Estimated by a model fitted to DFT

When SrN2O6(100) (Pa-3) with a Sb2S3(101) (Pnma) overlayer is calculated with estimated r²SCAN+rVV10, the work of interfacial separation is 0.21 J/m^2.